Estimated by a model fitted to DFT

surrogate r2SCAN+rVV10 run on CuAu(101) on O-ended PtCoO2(01−11) (delafossite structure) (remark: this method has passed no lab check, and failed one on pairs that react) finished: ideal work of separation = 1.8 J/m²
surrogate r2SCAN+rVV10 run on tetragonal Cs2HgO2 (001) on top of hexagonal CaAgP (10-10) finished: ideal work of separation = 0.61 J/m²
surrogate r2SCAN+rVV10 run on cubic LaSe (100) on top of anti-Ruddlesden–Popper Ca4Bi2O (001) (remark: this method failed a lab check: work of separation) finished: ideal work of separation = 0.55 J/m²
surrogate r2SCAN+rVV10 run on L12 Ni3Si (110) on top of cubic Ni3Ge (110) finished: ideal work of separation = 5.76 J/m²
surrogate r2SCAN+rVV10 run on Fm-3m NiSi2(111) on Cmc21 MoP2(010) finished: ideal work of separation = 1.65 J/m²
surrogate r2SCAN+rVV10 run on Au(111) on TiC(001) (rock salt structure) (remark: this method has passed no lab check, and failed one on pairs that react) finished: ideal work of separation = 1.82 J/m²
surrogate r2SCAN+rVV10 run on orthorhombic ZnGeN2 (010) on top of orthorhombic CaTiO3 (010) finished: ideal work of separation = 2.31 J/m²
surrogate r2SCAN+rVV10 run on Pm-3m ScPd3(100) on P63/mmc Zr(0001) finished: ideal work of separation = 4.59 J/m²